Surrogate-model predictions

Na(Hf)–N(O) in ordered Hf0.5Zr0.5O2 in Pc, monoclinic (ordered alloy structure) was studied in surrogate hybrid DFT (HSE06) (remark: shallow levels aren't counted), where its transition level above valence band (-2/-4) equals 2.78 eV.
V(O)–Sc(Si) in hafnon (HfSiO4) was studied in estimated hybrid DFT (HSE06) (remark: shallow levels aren't counted), where its transition level above valence band (0/-1) equals 4.22 eV.
Within estimated hybrid DFT (HSE06), Sc(Si)–In(Si) in β-Si3N4 is found to have a binding energy (positive if they attract) (between neutral defects) of 0.36 eV.
Within ML-estimated hybrid DFT (HSE06), Na(i)–Al(Si) in diamond cubic Si in Fd-3m, cubic is found to have a binding energy (positive if they attract) (Al_Si(-1) + Na_i(+1) → Al_Si–Na_i(0)) of 0.57 eV.
O(i)–Mg(Ge) in diamond-cubic Ge in Fd-3m, cubic was studied in surrogate hybrid DFT (HSE06), where its binding energy (positive if they attract) (Mg_Ge(-2) + O_i(0) → Mg_Ge–O_i(-2)) equals 0.31 eV.
Zr on Sn's site next to interstitial O in rutile SnO2 in P42/mnm was studied in estimated hybrid DFT (HSE06), where its binding energy (positive if they attract) (Fermi level at mid-gap) equals 0.61 eV.
La on Ga's site next to Si on Ga's site in beta-Ga2O3 in C2/m was studied in surrogate hybrid DFT (HSE06), where its binding energy (positive if they attract) (La_Ga(+1) + Si_Ga(+1) → La_Ga–Si_Ga(+2)) equals -0.05 eV.
Vacancy-assisted diffusion of substitutional Cl on As sites in GaAs in F-43m, cubic (zinc-blende, singly negative) was studied in ML-estimated hybrid DFT (HSE06), where its migration barrier equals 2.73 eV.
Y migration by the interstitial mechanism in SiC in P63mc (4H, charge +1) was studied in ML-estimated DFT (r2SCAN), where its migration barrier equals 2.42 eV.
Be(i)–V(O) in m-HfO2 was studied in estimated hybrid DFT (HSE06), where its binding energy (positive if they attract) (Fermi level at the host's own trapped hole's level) equals -0.74 eV.
Within ML-estimated hybrid DFT (HSE06), In(i) diffusion in ZnO in P63mc, hexagonal (wurtzite, triply positive) is found to have a migration barrier of 1.17 eV.
Vacancy-assisted diffusion of substitutional I on O sites in BeO in P63mc, hexagonal (wurtzite, singly positive) was studied in surrogate DFT (r2SCAN), where its migration barrier equals 5.07 eV.